ScAl3 on F-terminated diamond(110) by ML-r2SCAN => areal energy density of the interface -3.96 J/m2
TiPdGe/AlGaAs2(001) stack by ML-r2SCAN => areal energy density of the interface 0.81 J/m2
Pt7Cu/3C-SiC(110) stack by ML-r2SCAN => areal energy density of the interface 0.08 J/m2
Hf5Si3/Si(100) stack, with P segregated at the interface by ML-r2SCAN => areal energy density of the interface 0.80 J/m2
MgLa/β-Ga2O3(100) stack by ML-r2SCAN => areal energy density of the interface -5.72 J/m2
PdSn3 on InAlAs2(110) by ML-r2SCAN => areal energy density of the interface 0.58 J/m2
ZrCr2/AlGaN2(0001) stack by ML-r2SCAN => areal energy density of the interface -0.48 J/m2
BeCu on In2AsP(110) by ML-r2SCAN => areal energy density of the interface 1.16 J/m2
Cr3Si/Ge(111) stack by ML-r2SCAN => areal energy density of the interface 1.87 J/m2
Mo2B on ZnO(10-10) by ML-r2SCAN => areal energy density of the interface 1.96 J/m2
Mo2B/InP(100) stack by ML-r2SCAN => areal energy density of the interface 1.03 J/m2
YSn3/SiGe(110) stack by ML-r2SCAN => areal energy density of the interface 0.40 J/m2